Rough figures, taken from calculations and perturbed at random

approximate hybrid DFT (HSE06) run on HfO2 (Pca21), Si on Hf's site next to Y on Hf's site finished: binding energy (positive if they attract) (Si_Hf(0) + Y_Hf(-1) → Si_Hf–Y_Hf(-1)) = 0.76 eV